Crystal  Functional  Valence band discontinuity ΔE_v (positive if higher in the film) [eV]
cubic RbMnF3(100)/orthorhombic InS(010) heterostructure  ML-r²SCAN+rVV10 with HSE06 band edges  -0.61
I41/amd YPO4(100) on P-3c1 Mg4Ta2O9(0001)  ML-r²SCAN+rVV10 with HSE06 band edges  -1.08
TiO2(100) [P42/mnm]/monoclinic InTaO4(010) heterostructure  ML-r²SCAN+rVV10 with HSE06 band edges  0.25
hexagonal Ba4Ta2O9(10-12)/cubic CdTe(110) heterostructure  ML-r²SCAN+rVV10 with HSE06 band edges  -1.69